Surrogate-model predictions

| Compound | Theory | Remark | Result |
|---|---|---|---|
| orthorhombic SrSi6N8(010) on tetragonal tin dioxide (100) | ML-estimated r2SCAN+rVV10 | - | interface separation energy 2.75 J m⁻² |
| Sb(0001) on ReO3(110) (rhenium trioxide structure) | ML-estimated r2SCAN+rVV10 | this method has passed no lab check, and failed one on pairs that react | work of interfacial separation per unit area 0.33 J m⁻² |
| Pm-3m RbCaF3(110) on Fm-3m RbCl(100) | ML-estimated r2SCAN+rVV10 | - | interface separation energy 0.35 J m⁻² |
| cubic niobium nitride (100) on hexagonal LaGa2(10-12) | ML-estimated r2SCAN+rVV10 | - | interface separation energy 1.68 J m⁻² |
| orthorhombic Cu3Al(100) on cubic silver(111) | ML-estimated r2SCAN+rVV10 | - | interface separation energy 2.36 J m⁻² |
| cubic gallium nitride (110) on cubic lead selenide (100) | ML-estimated r2SCAN+rVV10 | - | interface separation energy 0.7 J m⁻² |
| cubic SrTl(100) on cubic NbIr3(110) | ML-estimated r2SCAN+rVV10 | - | interface separation energy 3.27 J m⁻² |
| hexagonal Pt2B(0001) on cubic aluminum arsenide (111)A | ML-estimated r2SCAN+rVV10 | this method failed a lab check: work of separation | interface separation energy 2.27 J m⁻² |
| tetragonal Zr3Si(110) on cubic cesium(110) | ML-estimated r2SCAN+rVV10 | - | interface separation energy 0.81 J m⁻² |
| cubic TbMg(110) on cubic Ni3Ge(100) | ML-estimated r2SCAN+rVV10 | - | interface separation energy 3.75 J m⁻² |
| P42/mnm TaO2(110) on Cmcm Pd3S(001) | ML-estimated r2SCAN+rVV10 | - | interface separation energy 1.54 J m⁻² |
| hexagonal zinc oxide (0001)B on cubic hafnium oxide (111) | ML-estimated r2SCAN+rVV10 | - | interface separation energy 1.95 J m⁻² |
| orthorhombic gallium(111) on tetragonal magnesium silicon arsenide (100) | ML-estimated r2SCAN+rVV10 | this method failed a lab check: work of separation | interface separation energy 1.3 J m⁻² |
| cubic neodymium hexaboride (111) on cubic lanthanum hexaboride (111) | ML-estimated r2SCAN+rVV10 | - | interface separation energy 2.98 J m⁻² |
| cubic SrPd2(111) on orthorhombic bismuth tantalate (010) | ML-estimated r2SCAN+rVV10 | this method failed a lab check: work of separation | interface separation energy 2.58 J m⁻² |
| I4/mmm Rb2CaH4(001) on Fm-3m Na2Te(111) | ML-estimated r2SCAN+rVV10 | - | interface separation energy 0.32 J m⁻² |
| C2/m TaAs2(20-1) on R-3m CuInO2(01-12) | ML-estimated r2SCAN+rVV10 | this method failed a lab check: work of separation | interface separation energy 1.14 J m⁻² |
| monoclinic zirconia(110) on orthorhombic barium germanate (001) | ML-estimated r2SCAN+rVV10 | - | interface separation energy 1.31 J m⁻² |
| beryllium(0001) coating on Mg-terminated aluminium diboride-structured magnesium diboride (0001) | ML-estimated r2SCAN+rVV10 | this method has passed no lab check, and failed one on pairs that react | work of interfacial separation per unit area 2.41 J m⁻² |
| monoclinic Cu6Sn5(100) on cubic ScNi2(100) | ML-estimated r2SCAN+rVV10 | - | interface separation energy 2.86 J m⁻² |
| trigonal V6C5(0001) on hexagonal barium aluminate (0001) | ML-estimated r2SCAN+rVV10 | this method failed a lab check: work of separation | interface separation energy 2 J m⁻² |
| copper(001) coating on MnP-structured nickel germanide (111) | ML-estimated r2SCAN+rVV10 | this method has passed no lab check, and failed one on pairs that react | work of interfacial separation per unit area 2.71 J m⁻² |
| hexagonal beryllium(10-11) on cubic LaRh2(111) | ML-estimated r2SCAN+rVV10 | - | interface separation energy 2.75 J m⁻² |
| orthorhombic CaAg(001) on cubic cadmium sulfide (110) | ML-estimated r2SCAN+rVV10 | this method failed a lab check: work of separation | interface separation energy 1.56 J m⁻² |
| hexagonal vanadium phosphide (10-10) on tetragonal potassium uranate (001) | ML-estimated r2SCAN+rVV10 | this method failed a lab check: work of separation | interface separation energy 0.32 J m⁻² |
| orthorhombic copper diselenide (010) on orthorhombic zirconia(110) | ML-estimated r2SCAN+rVV10 | this method failed a lab check: work of separation | interface separation energy 0.7 J m⁻² |
| P-62m Pt2Ge(10-10) on P21/m NbSe3(001) | ML-estimated r2SCAN+rVV10 | - | interface separation energy 1.16 J m⁻² |
| tetragonal trinickel phosphide (110) on rhombohedral KPrS2(10-14) | ML-estimated r2SCAN+rVV10 | this method failed a lab check: work of separation | interface separation energy 0.98 J m⁻² |
| tetragonal magnesium fluoride (100) on monoclinic Ga4GeO8(001) | ML-estimated r2SCAN+rVV10 | - | interface separation energy 1.13 J m⁻² |
| cubic gadolinium antimonide (100) on cubic Nb3Al2C(100) | ML-estimated r2SCAN+rVV10 | - | interface separation energy 2.5 J m⁻² |
| cubic ThRh3(111) on tetragonal Nb5Ge3(110) | ML-estimated r2SCAN+rVV10 | - | interface separation energy 4.17 J m⁻² |
| orthorhombic Nb3B4(001) on orthorhombic Pd3S(111) | ML-estimated r2SCAN+rVV10 | - | interface separation energy 4.6 J m⁻² |